Within ML-r²SCAN, the amorphous SiO2/HfO2 interface modified by an oxide layer of 75 at.% Te and 25 at.% Sc on a cation basis (remark: a learned potential made the glass; this method failed a lab check; the HfO2 is largely crystalline) is found to have a gate threshold voltage shift of -0.70 V.
Cs4Bi2S5 (Cm) was studied in ML-HSE06, where its predicted bandgap equals 2.8 eV.
The (100) surface plane of Cu6RhO8 (P-1) was studied in ML-r²SCAN, where its surface energy σ equals 0.9 J/m².
Within ML-HSEsol, NaTi2Au3O6 (C2/m) is found to have a predicted bandgap of 1.7 eV.
Within ML-r²SCAN, CaRh6GaAs3 (P-6m2) is found to have a predicted bandgap of 0.0 eV.
Within ML-r²SCAN, K2Ag4Te3 (C2/m) is found to have a conduction-band effective mass of 0.18 mₑ.
Within ML-r2SCAN+rVV10, a neutral Se vacancy defect (v(Se)) in NaScSe2 (P6_3/mmc) (Se-rich limit) is found to have an E_form of 4.5 eV.
Within ML-r2SCAN+rVV10 with HSE06 band edges, the AgMg(110)–α-cristobalite-structured SiO2(001) interface is found to have an n-type Schottky barrier height of 2.7 eV.